Machine-learning estimates, not calculations

We ran ML-r2SCAN+rVV10 on Pm-3m YPt3(100) on Pm-3m YMg(100) and found that its ideal work of separation is 4.51 J m⁻².
We ran ML-r2SCAN+rVV10 on the silver (001)/osmium diboride (110) interface (remark: this method has passed no lab check, and failed one on pairs that react) and found that its ideal work of separation is 2.46 J m⁻².
We ran ML-r2SCAN+rVV10 on Fm-3m Co(100) on I-43m Pd16S7(110) and found that its ideal work of separation is 3.05 J m⁻².
We ran ML-r2SCAN+rVV10 on oP10-CrB4 (100) with a hexagonal molybdenum mononitride (10-10) overlayer and found that its ideal work of separation is 5.16 J m⁻².
We ran ML-r2SCAN+rVV10 on P4/mmm CuAu(001) on Fd-3m LaRh2(100) and found that its ideal work of separation is 3.27 J m⁻².
When Pt(001) on LiGaO2(010) (β-NaFeO2 structure) is calculated with ML-r2SCAN+rVV10 (remark: this method failed a lab check: a work of adhesion's change between two substrates), the ideal work of separation is 1.69 J m⁻².
We ran ML-r2SCAN+rVV10 on face-centered cubic rhodium (111) with a monoclinic cobalt monogermanide (110) overlayer and found that its ideal work of separation is 4.03 J m⁻².
We ran ML-r2SCAN+rVV10 on R-3m Cs2O(0001) on Fm-3m LiI(111) and found that its ideal work of separation is 0.3 J m⁻².
When P63/mcm Zr5Al3C(10-10) on P4/nmm BiOI(001) is calculated with ML-r2SCAN+rVV10 (remark: this method failed a lab check: work of separation), the ideal work of separation is 0.61 J m⁻².
When cubic lanthanum monosulfide (100) with a tetragonal MnGa (001) overlayer is calculated with ML-r2SCAN+rVV10, the ideal work of separation is 1.6 J m⁻².
We ran ML-r2SCAN+rVV10 on stannite-type silver zinc tin sulfide (110) with a monoclinic niobium diarsenide (20-1) overlayer (remark: this method failed a lab check: work of separation) and found that its ideal work of separation is 0.73 J m⁻².
We ran ML-r2SCAN+rVV10 on cubic PtAl (100) with a cubic nickel monoaluminide (110) overlayer and found that its ideal work of separation is 2.88 J m⁻².
When I41/amd Sn(100) on Pnnm CrB4(100) is calculated with ML-r2SCAN+rVV10, the ideal work of separation is 3.05 J m⁻².
When cubic Co2MnSi (110) with a cubic SrPd2 (110) overlayer is calculated with ML-r2SCAN+rVV10, the ideal work of separation is 2.98 J m⁻².
When Fm-3m Au(111) on Pnma GdGaO3(100) is calculated with ML-r2SCAN+rVV10 (remark: this method failed a lab check: work of separation), the ideal work of separation is 1 J m⁻².
When orthorhombic K2PtS2 (001) with an orthorhombic IrGe (011) overlayer is calculated with ML-r2SCAN+rVV10 (remark: this method failed a lab check: work of separation), the ideal work of separation is 0.54 J m⁻².